# Learned estimates of DFT results for possibly hypothetical materials (not simulated directly)

| Compound | Functional | Remark | Effective work function [eV] |
|---|---|---|---|
| SrMn on amorphous Al2O3 | ML-r2SCAN | a learned potential made the glass; this method failed a lab check | 3.28 |